These calculated values have been blurred a little, so none is exact.

What does approximate r2SCAN meta-GGA give for the segregation free energy at grain boundaries (ΔF_seg) of La in the Al matrix (T = 400 K)? about -1.98 eV.
Approximate dielectric-dependent hybrid + SOC puts the barrier height for electrons going from Ba0.5Sr0.5TiO3 to Sr0.5Ca0.5SnO3 for a Ba0.5Sr0.5TiO3/Sr0.5Ca0.5SnO3 heterostructure, pseudomorphic on Ba0.5Sr0.5TiO3(001) (remark: this method failed a lab check: barrier for electrons) at 0.44 eV.
Based on approximate r2SCAN meta-GGA, the ΔE_m for 3D migration for Sb interstitial migration in BAs (No. 216, zinc-blende, +1 charge state) is estimated at 3.39 eV.
If you need the segregation energy from bulk Si for the Br interstitial at the interface between GaP and the Si(001) substrate (0.84×10¹⁴ per cm²), approximate r2SCAN meta-GGA gives about 0.36 eV.
The work of separation W_sep without relaxation obtained with approximate r2SCAN meta-GGA for amorphous HfO2 covered by crystalline Ir, interfacial oxygen 4.5 nm⁻² (remark: a learned potential made the glass) is about 1.50 J/m^2.
Approximate r²SCAN+rVV10 with HSE06 band edges Φ_Bp for AlP (110) [F-43m] covered by ThP (100) [Fm-3m] (remark: this method failed a lab check: a barrier's change between two metals on one substrate): 1.65 eV.
With the approximate r²SCAN+rVV10 with HSE06 band edges functional, the barrier height for electrons going from SiGe to AlN for the AlN (11-20) [P63mc]/SiGe (110) [F-43m] heterointerface works out to 1.6 eV.
The approximate HSE06 hybrid DFT functional places the E_b (Si_{Sb}′ + V_{Ga}′ ⇌ (Si_{Sb}-V_{Ga})′′, energy cost of separating the pair) for a Si atom occupying a Sb lattice site neighboring a Ga monovacancy in GaSb (remark: Si_Sb–v_Ga can rearrange into a lower defect) at about 0.0 eV.
